Approximate values: calculated results with some random noise added.

Modelling monolayer WSSe (S side down) on Os(0001) with approximate r2SCAN+rVV10, one finds that the unrelaxed work of adhesion is 1.53 J/m².
Checked the approximate r²SCAN unrelaxed W_sep for a-Al2O3 with a Pt overlayer (remark: a learned potential made the glass) and got 1.0 J/m².
Using approximate r2SCAN+rVV10, we find that the unrelaxed work of adhesion for Zr(0001)/1L WSe2 is 2.30 J/m².
The entry for a-HfO2 with a crystalline Ni3Pd overlayer, with 2 O/nm² at the interface (remark: a learned potential made the glass) records the approximate r²SCAN unrelaxed W_sep as 1.67 J/m².
In the case of monolayer arsenene on Rh(100) (remark: the sheet didn't stay whole), the unrelaxed work of adhesion from approximate r2SCAN+rVV10 is about 3.26 J/m².
For a-ZrO2 with a Ta3Hf overlayer (remark: a learned potential made the glass), we find the approximate r²SCAN unrelaxed W_sep to be 4.17 J/m².
Our approximate r2SCAN+rVV10 estimate of the unrelaxed work of adhesion for Sb(01-12)/1L SnSe2 is 0.55 J/m².
With exchange and correlation described by approximate r2SCAN+rVV10, the unrelaxed work of adhesion for Mo(111)/1L ZrS3 (remark: the sheet didn't stay whole) is 4.9 J/m².
Density functional theory with approximate r²SCAN puts the unrelaxed W_sep for crystalline Zr3NbN4 on amorphous Al2O3 (remark: a learned potential made the glass) at 1.52 J/m².
Entry for a-HfO2 with a Mg3Ti overlayer (remark: a learned potential made the glass): approximate r²SCAN unrelaxed W_sep = about 1.75 J/m².
The approximate r2SCAN+rVV10 prediction for the unrelaxed work of adhesion of Y(10-10)/1L MoSSe (Se side down) is 1.8 J/m².
The approximate r2SCAN+rVV10 number for the unrelaxed work of adhesion of Rh(100)/1L h-BN is 0.74 J/m².
For HfTa on amorphous ZrO2 (remark: a learned potential made the glass), the unrelaxed W_sep at the approximate r²SCAN level of theory is 3.77 J/m².
The value we adopt for the approximate r2SCAN+rVV10 unrelaxed work of adhesion of Ta(110)/1L SnS (remark: the sheet didn't stay whole) is 5.44 J/m².
If approximate r2SCAN+rVV10 is used for W(111)/1L WSSe (S side down) (remark: the sheet didn't stay whole), the resulting unrelaxed work of adhesion is about 2.2 J/m².
The approximate r2SCAN+rVV10 functional places the unrelaxed work of adhesion for monolayer ZrNCl on 1T-TaS2 at 0.58 J/m².
Within approximate r2SCAN+rVV10, the unrelaxed work of adhesion for 1T-TaS2/1L α-In2Se3 (octahedral In down) comes to about 0.21 J/m².
